| formula | method | remark | result |
|---|---|---|---|
| Fm-3m Na2O(110)/Pnma Cd2GeAs4(100) | ML-r2SCAN+rVV10 with HSE06 band edges | - | valence band offset ΔE_v (positive if lower in Cd2GeAs4) -2.17 eV |
| P-3m1 SrZn2As2(0001)/P63mc AlN(10-10) | ML-r2SCAN+rVV10 with HSE06 band edges | - | valence band offset ΔE_v (positive if lower in AlN) 2.38 eV |
| Fm-3m Na2S(110)/P-1 HfZrO4(001) [baddeleyite (001)] | ML-r2SCAN+rVV10 with HSE06 band edges | - | valence band offset ΔE_v (positive if lower in HfZrO4) 1.18 eV |
| Fm-3m BaO(100)/P63mc GaN(10-10) | ML-r2SCAN+rVV10 with HSE06 band edges | - | valence band offset ΔE_v (positive if lower in GaN) -0.58 eV |
| F-43m CdSe(100)/P-3m1 CaO2H2(0001) | ML-r2SCAN+rVV10 with HSE06 band edges | - | valence band offset ΔE_v (positive if lower in CaO2H2) 2.09 eV |
| P21/m ZrS3(001)/I-42d CdSnP2(100) | ML-r2SCAN+rVV10 with HSE06 band edges | - | valence band offset ΔE_v (positive if lower in CdSnP2) -1.02 eV |
| I-42d CuGaTe2(110)/I-42d SiO2(110) | ML-r2SCAN+rVV10 with HSE06 band edges | - | valence band offset ΔE_v (positive if lower in SiO2) 4.14 eV |
| Fm-3m SrS(100)/Immm RbO(011) | ML-r2SCAN+rVV10 with HSE06 band edges | - | valence band offset ΔE_v (positive if lower in RbO) -2.05 eV |
| R-3m KLuS2(10-14)/P21/c LaTaO4(011) | ML-r2SCAN+rVV10 with HSE06 band edges | - | valence band offset ΔE_v (positive if lower in LaTaO4) 2.29 eV |
| P42/mnm CoF2(100) on Fd-3m C(111) | ML-r2SCAN+rVV10 with HSE06 band edges | - | valence band offset ΔE_v (positive if lower in C) -0.19 eV |
| P21/m HfSe3(001) on R-3m Ba2NF(10-14) | ML-r2SCAN+rVV10 with HSE06 band edges | - | valence band offset ΔE_v (positive if lower in Ba2NF) -0.07 eV |
| P21/m PbTi3O7(100)/Fd-3m C(100) | ML-r2SCAN+rVV10 with HSE06 band edges | - | valence band offset ΔE_v (positive if lower in C) -0.67 eV |
| R-3m RbHoS2(0001)/Pbca HfO2(001) | ML-r2SCAN+rVV10 with HSE06 band edges | 4f levels left out | valence band offset ΔE_v (positive if lower in HfO2) 5.10 eV |
| Fm-3m CaF2(111)/Fm-3m CaS(100), fit 2 | ML-r2SCAN+rVV10 with HSE06 band edges | - | valence band offset ΔE_v (positive if lower in CaS) -4.56 eV |
| Fm-3m NaF(100)/C2/m In2Si2O7(010) | ML-r2SCAN+rVV10 with HSE06 band edges | - | valence band offset ΔE_v (positive if lower in In2Si2O7) -2.00 eV |
| P21/c As2Se3(010)/I-42d CuInS2(110) | ML-r2SCAN+rVV10 with HSE06 band edges | - | valence band offset ΔE_v (positive if lower in CuInS2) -0.46 eV |
| I-42d CuAlSe2(110)/R-3m RbLaO2(10-11), fit 2 | ML-r2SCAN+rVV10 with HSE06 band edges | - | valence band offset ΔE_v (positive if lower in RbLaO2) 0.40 eV |
| Fm-3m CsF(100) on I-42d SiO2(100) | ML-r2SCAN+rVV10 with HSE06 band edges | - | valence band offset ΔE_v (positive if lower in SiO2) 2.60 eV |
| Fm-3m NaF(100)/I4/mcm RbN3(001) | ML-r2SCAN+rVV10 with HSE06 band edges | - | valence band offset ΔE_v (positive if lower in RbN3) -2.25 eV |
| Imma Zn2SnO4(101) [spinel (111)]/R-3 Ba2BiSbO6(0001) | ML-r2SCAN+rVV10 with HSE06 band edges | - | valence band offset ΔE_v (positive if lower in Ba2BiSbO6) -1.27 eV |
| Fm-3m Rb2SnCl6(100) on P6322 CaTa4O11(10-12) | ML-r2SCAN+rVV10 with HSE06 band edges | - | valence band offset ΔE_v (positive if lower in CaTa4O11) -0.36 eV |
| F-43m BeS(110) on P-4m2 HgCdTe2(001) [zincblende (100)] | ML-r2SCAN+rVV10 with HSE06 band edges | - | valence band offset ΔE_v (positive if lower in HgCdTe2) -2.08 eV |
| Fm-3m Cs2SnCl6(110)/C2/c Y2MoO6(100) | ML-r2SCAN+rVV10 with HSE06 band edges | - | valence band offset ΔE_v (positive if lower in Y2MoO6) -1.54 eV |
| Pm-3m SrTiO3(110)/Pnma CaSnO3(100) | ML-r2SCAN+rVV10 with HSE06 band edges | - | valence band offset ΔE_v (positive if lower in CaSnO3) 0.70 eV |
| P3121 BeF2(10-11)/R3m GeTe(11-20) | ML-r2SCAN+rVV10 with HSE06 band edges | - | valence band offset ΔE_v (positive if lower in GeTe) -7.07 eV |
| Pm-3m Mg3NF3(100)/I-42d CuGaSe2(103) | ML-r2SCAN+rVV10 with HSE06 band edges | - | valence band offset ΔE_v (positive if lower in CuGaSe2) -1.82 eV |
| I-4 ZnAl2Te4(100) on Fm-3m PbSe(110) | ML-r2SCAN+rVV10 with HSE06 band edges | - | valence band offset ΔE_v (positive if lower in PbSe) -1.41 eV |
| Pna21 ZnSiN2(120) on I-42d CuInSe2(101) | ML-r2SCAN+rVV10 with HSE06 band edges | - | valence band offset ΔE_v (positive if lower in CuInSe2) -1.60 eV |
| Fm-3m NaCl(100) on P4/nmm AuOBr(001), fit 2 | ML-r2SCAN+rVV10 with HSE06 band edges | - | valence band offset ΔE_v (positive if lower in AuOBr) -0.77 eV |
| P-3m1 MgBe2N2(0001)/I-43d Sc4C3(110), fit 2 | ML-r2SCAN+rVV10 with HSE06 band edges | - | valence band offset ΔE_v (positive if lower in Sc4C3) -2.38 eV |
| Pnma SnSe(100)/P3121 BaZnO2(10-12), fit 2 | ML-r2SCAN+rVV10 with HSE06 band edges | - | valence band offset ΔE_v (positive if lower in BaZnO2) 2.10 eV |
| F-43m SiC(110) on F-43m ScNiBi(110), fit 2 | ML-r2SCAN+rVV10 with HSE06 band edges | - | valence band offset ΔE_v (positive if lower in ScNiBi) -1.60 eV |